Surrogate-model predictions

{"compound": "Pm-3m ZrIr3(111) on Pmmn RuB2(100)", "method": "surrogate r²SCAN+rVV10", "interface separation energy [J/m2]": 4.67}
{"compound": "Sr2Ru3O10(10-1) (C2/m) on NiSi2(110) (Fm-3m)", "method": "surrogate r²SCAN+rVV10", "interface separation energy [J/m2]": 2.94}
{"compound": "Ag2ZnSnS4(001) (I-42m) on Sr3As4(010) (Fdd2)", "method": "surrogate r²SCAN+rVV10", "interface separation energy [J/m2]": 0.84}
{"compound": "MnPt(110) (P4/mmm) on NdCd(110) (Pm-3m)", "method": "surrogate r²SCAN+rVV10", "interface separation energy [J/m2]": 2.83}
{"compound": "LaNi2(100) (Fd-3m) on CaCN2(01-12) (R-3m)", "method": "surrogate r²SCAN+rVV10", "remark": "this method failed a lab check: work of separation", "interface separation energy [J/m2]": 0.89}
{"compound": "ZnO(0001)B (P63mc) on MoTe2(0001) (P63/mmc)", "method": "surrogate r²SCAN+rVV10", "interface separation energy [J/m2]": 0.65}
{"compound": "Pnma CoB(001) on Immm LiC(011)", "method": "surrogate r²SCAN+rVV10", "remark": "this method failed a lab check: work of separation", "interface separation energy [J/m2]": 1.78}
{"compound": "Cmcm ZrGe2(010) on P63/mmc PtSn(10-11)", "method": "surrogate r²SCAN+rVV10", "interface separation energy [J/m2]": 2.57}
{"compound": "Im-3m Ta(100) on P4/mmm MnPt(110)", "method": "surrogate r²SCAN+rVV10", "interface separation energy [J/m2]": 4.16}
{"compound": "AuSn(10-11) (P63/mmc) on ScSb(100) (Fm-3m)", "method": "surrogate r²SCAN+rVV10", "interface separation energy [J/m2]": 1.15}
{"compound": "NbRu(110) (P4/mmm) on ZrN(100) (Fm-3m)", "method": "surrogate r²SCAN+rVV10", "interface separation energy [J/m2]": 3.4}
{"compound": "MnAl(001) (P4/mmm) on LaCuOSe(101) (P4/nmm)", "method": "surrogate r²SCAN+rVV10", "remark": "this method failed a lab check: work of separation", "interface separation energy [J/m2]": 1.73}
{"compound": "P4/mbm Hf3Ge2(100) on I4/mmm Ba4Sb2O(001)", "method": "surrogate r²SCAN+rVV10", "remark": "this method failed a lab check: work of separation", "interface separation energy [J/m2]": 1.65}
{"compound": "Pm-3m Cu3Au(100) on Pa-3 CuS2(100)", "method": "surrogate r²SCAN+rVV10", "interface separation energy [J/m2]": 1.9}
{"compound": "film of Sr(001) on ZnWO4(010)", "method": "surrogate r²SCAN+rVV10", "remark": "this method failed a lab check: a work of adhesion's change between two substrates", "work of interfacial separation per unit area [J/m2]": 1.36}
{"compound": "Fm-3m La(110) on P63/mmc PtSn(10-11)", "method": "surrogate r²SCAN+rVV10", "interface separation energy [J/m2]": 3.39}